| Crystal | Method | Result |
|---|---|---|
| Al0.4375Ga0.5625As/AlP0.875Sb0.125 on GaAs(110) | ML-HSE06+SOC | predicted bandgap of Al₀.₄₃₇₅Ga₀.₅₆₂₅As 1.9 eV |
| GaSb–Ga₀.₂₅Al₀.₇₅Sb heterointerface on a (001) InAs substrate | ML-HSE06+SOC | predicted bandgap of GaSb 0.6 eV |
| Ga₀.₁₈₇₅In₀.₈₁₂₅As–Mg₀.₃₁₂₅Hg₀.₆₈₇₅S heterointerface on a (001) AlAs₀.₅Sb₀.₅ substrate | ML-HSE06+SOC | predicted bandgap of In₀.₈₁₂₅Ga₀.₁₈₇₅As 0.40 eV |
| In0.1875Ga0.8125As0.6875Sb0.3125/AlAs0.3125Sb0.6875 on GaAs(001) | ML-HSE06+SOC | predicted bandgap of In₀.₁₈₇₅Ga₀.₈₁₂₅As₀.₆₈₇₅Sb₀.₃₁₂₅ 0.7 eV |